Read every value below as a machine-learned estimate of what the stated method would give, not as a calculation or measurement. Some random noise has been added.

The estimated HSE06 number for the cumulative binding energy of the vacancy-centred P3ZnV cluster in diamond-cubic Ge (Fd-3m) (remark: all defects neutral) is about 5.1 eV.
[estimated HSE06] The interstitial trapping energy (energy before capture minus energy after, neutral charge states throughout) for a single Ta interstitial attached to the ZnV complex in Si is about 3.1 eV.
Our estimated HSE06 estimate of the complex binding energy (energy released on pairing) for neutral defects for interstitial Mo next to interstitial W in h-BN (P63/mmc) is about 1.43 eV.
For the E_bind (neutral defects, energy released on pairing) of the Au_i-Sb_Ge associate in diamond-cubic Ge (Fd-3m, No. 227), estimated HSE06 yields 0.7 eV.
Q: What is the estimated r2SCAN interfacial segregation energy (energy at the preferred interface site, taking the semiconductor interior as zero) for the Zr interstitial located at the SiGe (100)/Pd₂Ge boundary (remark: an idealized interface)? A: -2.5 eV.
For Ti (0001)/TiB (210) (FeB structure) with a sheet density of 4.3e14 Cl atoms per cm² between film and substrate (remark: not checked against measurements), we find the estimated r2SCAN impurity-modified work of separation to be about 1.7 J m⁻².
This section concerns a film of Au (111) on W₂C (111) (ζ-Fe2N structure) with 1.0e15 atoms/cm² of F at the interface (remark: not checked against measurements), whose relaxed work of separation in estimated r2SCAN is 0.01 J m⁻².
Estimated segregation energy (negative when the best interface site is more stable than a site inside the semiconductor) for the Pt (fcc)/Ge (111) heterointerface hosting interstitial Ag (remark: an idealized interface) (estimated r2SCAN): -2.05 eV.
Note that the estimated HSE06 binding energy of the added interstitial for the Na_i defect held at the vacancy-centred SeV cluster in diamond-cubic Ge (Fd-3m) (remark: all defects neutral) is 1.2 eV.
Our estimated r2SCAN estimate of the dopant segregation energy (best interface site relative to the semiconductor interior, negative if the interface is preferred) for an extra Au atom between lattice sites at the interface between Au and Ge (111) (remark: an idealized interface) is -1.4 eV.
With estimated HSE06, the pair binding energy (energy of the isolated neutral defects minus that of the neutral pair) for the vanadium adatom with one Se atom in place of a host Mo atom as its nearest neighbour in 1L-MoTe₂ is about 2.2 eV.
The estimated HSE06 data give the pairing energy (positive = bound) for neutral defects for the (Nb<sub>Ga</sub>–V<sub>Ga</sub>) defect complex in monoclinic gallia as about 5.85 eV.
If you need the binding energy of the complex (positive if bound) for neutral defects for interstitial Cl next to interstitial N in zinc-blende GaSb (F-43m), estimated HSE06 gives about 1.5 eV.
The relaxed separation work obtained with estimated r²SCAN+rVV10 for the Ga (010)/MgF₂ (100) (rutile structure) interface after the addition of an amount of O equivalent to 1.36 ML (remark: this method failed a lab check: a work of adhesion's change between two substrates) is about 0.9 J m⁻².
Method: estimated HSE06; property: binding energy E_b (> 0 is attractive) for neutral pair from neutral constituents; structure: a copper–gallium defect pair (Cu_Si–Ga_Ge) in zincblende Si0.5Ge0.5 (ordered alloy); value: 0.2 eV.
Property: interstitial trapping energy; system: an interstitial Pt atom trapped by a cluster of two Zn substituted next to a vacancy in Ge (remark: all defects neutral); estimated HSE06 value: 2.95 eV.
